Surrogate-model predictions

Calculations on Ir₃Si(001) (I4/mcm) with a Pb(100) (Fm3̄m) overlayer with ML-predicted r2SCAN+rVV10 yield an interfacial work of separation of 2.79 J/m^2.

Calculations on Au(111) on LaPO4(001) (monazite structure) with ML-predicted r2SCAN+rVV10 (remark: this method failed a lab check: a work of adhesion's change between two substrates) yield an interfacial work of separation of 0.57 J/m^2.

With ML-predicted r2SCAN+rVV10, we obtain for Sb₂TeSe₂(0001) (R3m) with a Ru₅Si₃(010) (Pbam) overlayer (remark: this method failed a lab check: work of separation) an interfacial work of separation of 1.28 J/m^2.

With ML-predicted r2SCAN+rVV10, we obtain for Nb(110) bonded to monazite-structured LaPO₄(001) (remark: this method failed a lab check: a work of adhesion's change between two substrates) an interfacial work of separation of 1.18 J/m^2.

Calculations on InTaO₄(110) (P2/c) with a Ti₂GaC(0001) (P6₃/mmc) overlayer with ML-predicted r2SCAN+rVV10 (remark: this method failed a lab check: work of separation) yield an interfacial work of separation of 3.42 J/m^2.

With ML-predicted r2SCAN+rVV10, we obtain for NdOCl(001) (P4/nmm) with a Pt(111) (Fm3̄m) overlayer (remark: this method failed a lab check: work of separation) an interfacial work of separation of 0.55 J/m^2.

Calculations on Ca(001) bonded to ZrO₂(001) (tetragonal zirconia type) with ML-predicted r2SCAN+rVV10 (remark: this method failed a lab check: a work of adhesion's change between two substrates) yield an interfacial work of separation of 1.53 J/m^2.

Calculations on Al₃Sc(111) bonded to Al₂O₃(011̄2) (corundum type) with ML-predicted r2SCAN+rVV10 (remark: this method failed a lab check: a work of adhesion's change between two substrates) yield an interfacial work of separation of 1.28 J/m^2.

Calculations on TiN(001) bonded to BN(110) (zinc blende type) with ML-predicted r2SCAN+rVV10 (remark: this method failed its lab check) yield an interfacial work of separation of 1.06 J/m^2.

Calculations on P63/m Ti3Se4(10-10) on P4/mcc NbTe4(100) with ML-predicted r2SCAN+rVV10 yield an interfacial work of separation of 1.03 J/m^2.

With ML-predicted r2SCAN+rVV10, we obtain for Cmce KO(010) on Fm-3m CaS(100) an interfacial work of separation of 0.49 J/m^2.

With ML-predicted r2SCAN+rVV10, we obtain for Cmcm DyCl3(010) on P-43m Cu3TaTe4(110) an interfacial work of separation of 0.31 J/m^2.